## melt-quenched amorphous Ga2O3–TeO2–SnO2–ZnO (63.9 mol% Ga2O3, 19.7 mol% TeO2, 11.5 mol% SnO2, 4.9 mol% ZnO)
ML-r2SCAN meta-GGA results
remark: a learned potential made the glass
low-frequency dielectric constant: 12.1

## monoclinic Hf1 K2 Li2 S4 [C2/m, #12]
ML-rev-vdW-DF2 results
estimated bandgap energy: 1.37 eV

## triclinic Ag1 Cu7 Ga8 O16 [P1, #1]
ML-r2SCAN meta-GGA results
εs: 12.5

## cubic Ac1 In1 Pt4 [F-43m, #216]
ML-r2SCAN meta-GGA results
enthalpy of formation: -0.80 eV per atom

## melt-quenched amorphous Hf0.78Zr0.15Si0.07O0.8N0.8
ML-r²SCAN with HSE06's shift results
remark: a learned potential made the glass; this method failed a lab check
estimated Tauc bandgap Eg: 3.23 eV

## Zn3Ti/a-SiO2 interface
ML-r2SCAN meta-GGA results
remark: a learned potential made the glass; this method failed a lab check
Φm,eff: 3.93 eV

## tetragonal Cu1 Hg1 Li1 Si1 Te4 [I-4, #82]
ML-HSE06 hybrid DFT results
enthalpy of formation: -0.39 eV per atom

## Mo3Sb/a-HfO2 interface
ML-r2SCAN meta-GGA results
remark: a learned potential made the glass; this method failed a lab check
Φm,eff: 4.12 eV

## hexagonal Rh3 Y1 [P6_3/mmc, #194]
ML-r2SCAN meta-GGA results
estimated bandgap energy: 0.00 eV

## melt-quenched amorphous As8Sb42Te50 (at.%)
ML-r²SCAN+D3 results
remark: a learned potential made the glass
energy of formation: 0.02 eV per atom

## monoclinic Cu1 Sc1 Se3 Sr1 [P2_1/m, #11], substitutional Zr on the Sc site
ML-HSE06 hybrid DFT results
remark: further charges may be stable
donor level (0/+) above Ev: 1.18 eV

## monoclinic As3 Ba1 Te3 Y1 [Pc, #7]
ML-HSE06 hybrid DFT results
estimated bandgap energy: 0.71 eV